Estimated by a model fitted to DFT

3C-SiC (F-43m), tin in place of one silicon atom next to an extra, interstitial hydrogen atom by ML-predicted HSE06 (remark: shallow levels aren't counted) -> transition level above valence band (+1/-1) 1.78 eV
quartz-type GeO2, I substituting for O as a nearest neighbour of Al occupying one Ge site by ML-HSE06 (remark: shallow levels aren't counted) -> transition level above valence band (+2/+1) 0.8 eV
2H-WSe2, Mg_W-Mn_i complex by ML-HSE06 (remark: shallow levels aren't counted) -> 0/-1 thermodynamic level (from VBM) 1.29 eV
cubic BN, C at a site normally held by B and one Mg atom in place of a host B atom side by side by ML-estimated HSE06 (remark: shallow levels aren't counted) -> thermodynamic charge transition level (0/-2) from the valence band 5.55 eV
sphalerite (ZnS), extra Ni atom between lattice sites adjacent to the S vacancy by surrogate HSE06 (remark: shallow levels aren't counted) -> +1/0 level, VBM-referenced 1.55 eV
bixbyite In2O3, nearest-neighbor pair of the In vacancy and Ga substituting for In by estimated HSE06 (remark: shallow levels aren't counted) -> ε(0/-3) − E_V 2.16 eV
monoclinic ZrO2 (P21/c), V_O vacancy beside Fe in place of one Zr atom by ML-HSE06 (remark: shallow levels aren't counted) -> (+2/+1) level measured from the valence band maximum 0.87 eV
monoclinic HfO2, phosphorus in place of one hafnium atom beside nitrogen substituting for oxygen by estimated HSE06 (remark: shallow levels aren't counted) -> +3/0 ionization level above the VBM 1.73 eV
diamond cubic Si, nearest-neighbour configuration of an extra Fe atom between lattice sites and P substituting for Si by estimated HSE06 (remark: shallow levels aren't counted) -> +1/0 charge-state transition energy above the VBM 1.12 eV
rutile SnO2, first-neighbour pair formed by the Cr_i defect and Ca occupying one Sn site by ML-predicted HSE06 (remark: shallow levels aren't counted) -> +2/+1 level relative to the VBM 0.45 eV
HfZrO4 (Pc), Al on Zr's site next to interstitial Fe, an ordered alloy by ML-HSE06 (remark: shallow levels aren't counted) -> position of the +1/0 level above the VBM 2.88 eV
α-Al2O3, complex of the Sn-on-Al substitution and one C atom in place of a host O atom at nearest-neighbour separation by ML-predicted HSE06 (remark: shallow levels aren't counted) -> +5/+4 ionization level above the VBM 1.11 eV
fluorite CaF2, F monovacancy immediately neighbouring P substituting for F by ML-estimated HSE06 (remark: shallow levels aren't counted) -> energy of the +1/0 transition above the valence band top 4.52 eV
sphalerite-type CdTe, nearest-neighbour pair of the Cd vacancy and Y substituting for Cd by ML-HSE06 (remark: shallow levels aren't counted) -> transition level above valence band (+1/-1) 0.34 eV
wurtzite GaN, nearest-neighbor pair of a vacancy on the N site and a N vacancy by ML-HSE06 (remark: shallow levels aren't counted) -> +4/+2 level, VBM-referenced 0.1 eV
β-Si3N4 (P63/m), Al replacing a Si atom paired with Zr at a Si site by surrogate HSE06 (remark: shallow levels aren't counted) -> 0/-1 level relative to the VBM 0.69 eV